Estimates from a network trained on simulations for possibly hypothetical materials.

At the ML-r²SCAN+rVV10 level, CuSn2GeAs4 in #121 shows an enthalpy of formation of 0.02 eV/atom.